Estimates for ideal, clean interfaces

Compound	Functional	Remark	Ideal work of separation (W_sep) [J/m2]
RuB2 (110) (Pmmn)/Cr5B3 (101) (I4/mcm) stack	ML-estimated r2SCAN+rVV10	-	4.65
AuZn (100) (Pm-3m)/MoSi2 (110) (I4/mmm) stack	ML-estimated r2SCAN+rVV10	-	2.7
PtSe2 (0001) (P-3m1)/Ru (10-10) (P63/mmc) stack	ML-estimated r2SCAN+rVV10	-	2.13
Sb (0001) (R-3m)/Nb3Pt (111) (Pm-3n) stack	ML-estimated r2SCAN+rVV10	-	2.65
I4/mmm Ba3In2O6(001) on I4/mmm K2MgH4(001)	ML-estimated r2SCAN+rVV10	-	0.71
V2GaC (0001) (P63/mmc)/InP (111)B (F-43m) stack	ML-estimated r2SCAN+rVV10	this method failed a lab check: work of separation	3.82
ScPt (110) (Pm-3m)/BaS (100) (Fm-3m) stack	ML-estimated r2SCAN+rVV10	this method failed a lab check: work of separation	0.81
Nb4AlC3 (0001) (P63/mmc)/VIr3 (100) (Pm-3m) stack	ML-estimated r2SCAN+rVV10	-	6.23
TaB (001) (Cmcm)/Ba2Bi2O5 (100) (P21/c) stack	ML-estimated r2SCAN+rVV10	this method failed a lab check: work of separation	1.93
Pnnm CaBr2(010) on P63mc KSnAs(10-10)	ML-estimated r2SCAN+rVV10	-	0.36
P42/mmc PtS(110) on Fm-3m MgO(100)	ML-estimated r2SCAN+rVV10	-	0.64
Pd4S (100) (P-421c)/SnSe (100) (Pnma) stack	ML-estimated r2SCAN+rVV10	this method failed a lab check: work of separation	1.76
GaGeTe (0001) (R-3m)/YPO4 (100) (I41/amd) stack	ML-estimated r2SCAN+rVV10	-	0.31
CdS (110) (F-43m)/SiSe2 (010) (Ibam) stack	ML-estimated r2SCAN+rVV10	-	0.19
NbO (100) (Pm-3m)/Rb2HgO2 (001) (I4/mmm) stack	ML-estimated r2SCAN+rVV10	this method failed a lab check: work of separation	1.63
Ta3Al2C (100) (P4132)/In (001) (I4/mmm) stack	ML-estimated r2SCAN+rVV10	-	2.49
Fm-3m ZrC(100) on P21212 Pd7Se4(110)	ML-estimated r2SCAN+rVV10	-	2.02
InTe (111) (Fm-3m)/Bi (01-15) (R-3m) stack	ML-estimated r2SCAN+rVV10	-	0.72
Nb5N6 (0001) (P63/mcm)/TbHg (111) (Pm-3m) stack	ML-estimated r2SCAN+rVV10	-	3.43
Ir2Si (001) (Pnma)/ThRh3 (100) (Pm-3m) stack	ML-estimated r2SCAN+rVV10	-	4.45
AlGaAs2 (100) (P-4m2) [zincblende (110)]/Li3NbO4 (110) (I-43m) stack	ML-estimated r2SCAN+rVV10	-	0.83
Sc5Ge3 (10-10) (P63/mcm)/MgH2 (100) (P42/mnm) stack	ML-estimated r2SCAN+rVV10	this method failed a lab check: work of separation	1.6
PbTiO3 (210) (P4mm)/Cu2O (110) (Pn-3m) stack	ML-estimated r2SCAN+rVV10	-	1.58
TiH2 (101) (I4/mmm)/Ca3Ti2O7 (100) (Cmc21) stack	ML-estimated r2SCAN+rVV10	this method failed a lab check: work of separation	1.15
CoGe2 (110) (Cmce)/Al (110) (Fm-3m) stack	ML-estimated r2SCAN+rVV10	-	2.91
Pm-3m NdCd(111) on P21/c MoO2(100)	ML-estimated r2SCAN+rVV10	-	2.86
Sb2Se3 (100) (Pnma)/CaSnO3 (001) (Pnma) stack	ML-estimated r2SCAN+rVV10	-	0.65
LiI (100) (Fm-3m)/YF3 (010) (Pnma) stack	ML-estimated r2SCAN+rVV10	-	0.45
ScAl3 (111) (Pm-3m)/InF3 (11-20) (R-3c) stack	ML-estimated r2SCAN+rVV10	this method failed a lab check: work of separation	1.93
PtP2 (100) (Pa-3)/ZnGa2O4 (100) (Fd-3m) stack	ML-estimated r2SCAN+rVV10	-	2.41
Au (100) (Fm-3m)/PdGa (100) (P213) stack	ML-estimated r2SCAN+rVV10	-	2.41
CaAg (010) (Cmcm)/In4Sn3O12 (001) (P-1) stack	ML-estimated r2SCAN+rVV10	this method failed a lab check: work of separation	2.83